Learned estimates of DFT results (not calculations).

Compound, Functional, Remark, Conduction band offset of the second layer with respect to the first layer [eV]
PbTiO3/YLuO3 on SrTiO3(001), an ML model of a dielectric-dependent hybrid + SOC, this method failed a lab check, 3.46
NaSbO3/La0.5Bi0.5ScO3 on LaGaO3(001), an ML model of a dielectric-dependent hybrid + SOC, this method failed a lab check, 2.03
CaHfO₃–K₀.₅Na₀.₅Ta₀.₂₅Nb₀.₇₅O₃ heterointerface (substrate: La₀.₅Y₀.₅Al₀.₂₅Lu₀.₇₅O₃(001)), an ML model of a dielectric-dependent hybrid + SOC, this method failed a lab check, -3.16
KTa0.25Sb0.75O3/LaAlO3 on Ba0.5Pb0.5TiO3(001), an ML model of a dielectric-dependent hybrid + SOC, this method failed a lab check, 2.79
LaLuO₃–KTaO₃ heterointerface (substrate: KTaO₃(001)), an ML model of a dielectric-dependent hybrid + SOC, this method failed a lab check, -3.26
LaYO₃–LaScO₃ heterointerface (substrate: BaTiO₃(001)), an ML model of a dielectric-dependent hybrid + SOC, this method failed a lab check, -0.65
β-Al₁.₂₅Ga₀.₇₅O₃–β-Al₀.₇₅In₀.₂₅GaO₃ heterointerface (substrate: β-Al₀.₅Ga₁.₅O₃(010)), an ML model of a dielectric-dependent hybrid + SOC, this method failed a lab check, -0.84
PbTi₀.₂₅Ge₀.₇₅O₃–Ca₀.₅Pb₀.₅Sn₀.₅Ti₀.₅O₃ heterointerface (substrate: KTaO₃(001)), an ML model of a dielectric-dependent hybrid + SOC, this method failed a lab check, 1.05
PbSnO3/LaAl0.75Y0.25O3 on CaTiO3(001), an ML model of a dielectric-dependent hybrid + SOC, this method failed a lab check, 2.47
Ba0.5Pb0.5Zr0.5Hf0.5O3/LaGa0.25Y0.75O3 on YAl0.5Lu0.5O3(001), an ML model of a dielectric-dependent hybrid + SOC, this method failed a lab check, 2.23
β-Al₀.₂₅In₀.₅Ga₁.₂₅O₃–β-In₀.₂₅Ga₁.₇₅O₃ heterointerface (substrate: β-AlIn₀.₅Ga₀.₅O₃(001)), an ML model of a dielectric-dependent hybrid + SOC, this method failed a lab check, 0.00
β-Al₁.₂₅Ga₀.₇₅O₃–β-Al₀.₇₅In₀.₂₅GaO₃ heterointerface (substrate: β-Al₁.₅Ga₀.₅O₃(−201)), an ML model of a dielectric-dependent hybrid + SOC, this method failed a lab check, -0.65